Nominal ML-estimated highest zone-centre phonon frequency of Bi1.72Sb0.28Te3: 4.17 THz

Nominal ML-estimated highest zone-centre phonon frequency of EuNiS₈W₃: 12.1 THz